Surrogate-model predictions

ML-HSE06 predicts that the N_O-Sn_Hf complex in monoclinic HfO2 has a binding energy (positive if they attract) (N_O(+3) + Sn_Hf(0) → N_O–Sn_Hf(+3)) of 0.59 eV.